# Approximate values from a learned model for possibly hypothetical materials

With ML-r2SCAN+rVV10, we obtain for BaSbP (P2₁/m) an unscreened plasma frequency of 3.1 eV.
With ML-r2SCAN meta-GGA, we obtain for Cr₄Rh₄Ca (P4₂/n) an unscreened plasma frequency of 2.2 eV.
With ML-r2SCAN meta-GGA, we obtain for SnZn₂Ca₂Ge (P6̄m2) an unscreened plasma frequency of 1.5 eV.
With ML-r2SCAN, from the Fermi surface, we obtain for Ra2Os5V3Ge11N (Amm2) an average unscreened plasma frequency of 1.8 eV.
Calculations on Mn₈Ga₈Sb₇Ir₇AuSe (P1) with ML-r2SCAN meta-GGA yield an unscreened plasma frequency of 2.1 eV.
With ML-r2SCAN meta-GGA, we obtain for Be₁₃Pd₂Li₃ (P6̄m2) an unscreened plasma frequency of 4.5 eV.
With ML-r2SCAN+rVV10, we obtain for CaIn2SnBi2 (Pmc21) an unscreened plasma frequency of 3.2 eV.
With ML-r2SCAN meta-GGA, we obtain for Ru₂ZrMg (Fm3̄m) an unscreened plasma frequency of 6.0 eV.
Calculations on Pd₂Ru₃Fe₃ (R3m) with ML-r2SCAN meta-GGA yield an unscreened plasma frequency of 3.6 eV.
With ML-r2SCAN meta-GGA, we obtain for ZnTi₂SrSb₂O (P3̄1m) an unscreened plasma frequency of 1.4 eV.
With ML-r2SCAN meta-GGA, we obtain for Sn₇In₂Sr₂ (C2/m) an unscreened plasma frequency of 3.8 eV.
Calculations on Y8SiSe4S3 (R-3m) with ML-r2SCAN meta-GGA yield an unscreened plasma frequency of 3.8 eV.
Calculations on GaMnMo₂H (P4/mmm) with ML-r2SCAN meta-GGA yield an unscreened plasma frequency of 4.1 eV.
Calculations on CrNi₂S₄ (Imma) with ML-r2SCAN meta-GGA yield an unscreened plasma frequency of 2.3 eV.
With ML-r2SCAN meta-GGA, we obtain for Co₂Zn₃Mg₆La₉ (P2₁/c) an unscreened plasma frequency of 1.7 eV.
With ML-r2SCAN, from the Fermi surface, we obtain for NiCaSb₄ (Cmcm) an average unscreened plasma frequency of 4.2 eV.